# Learned estimates of DFT results for possibly hypothetical materials

Task: estimate the ML-HSE06 hybrid DFT result for interstitial H in Nb2Se9 (P-1) (remark: further charges may be stable).
Answer: (0/−1) level relative to the valence band maximum 0.62 eV

Q: What does ML-HSE06 hybrid DFT give for a Cd-on-Al antisite in orthorhombic LiCd2AlS4 (Pmn21) (remark: further charges may be stable)?
A: The (0/−1) level relative to the valence band maximum is 0.71 eV.

Q: What does ML-r2SCAN with HSE06 band edges give for Zr on Zn's site in Ba2ZnN2 (I4/mmm) (remark: further charges may be stable)?
A: The (0/−1) level relative to the valence band maximum is 1.29 eV.

Task: estimate the ML-r2SCAN+rVV10 with HSE06 band edges result for H in an interstitial position in monoclinic palladium(II) selenite (PdSeO3) (P21/m) (remark: further charges may be stable).
Answer: (0/−1) level relative to the valence band maximum 1.86 eV

Task: estimate the ML-r2SCAN with HSE06 band edges result for Si on As's site in BeGeAs2 (I-42d) (remark: further charges may be stable).
Answer: (0/−1) level relative to the valence band maximum 0.08 eV

Task: estimate the ML-r2SCAN+rVV10 with HSE06 band edges result for a Si self-interstitial in hexagonal ordered Ge0.5Si0.5 (P63mc) (remark: further charges may be stable).
Answer: (0/−1) level relative to the valence band maximum 0.75 eV

Q: What does ML-r2SCAN with HSE06 band edges give for N at the Se position in tetragonal MgBeSe2 (I-42d) (remark: further charges may be stable)?
A: The (0/−1) level relative to the valence band maximum is 0.62 eV.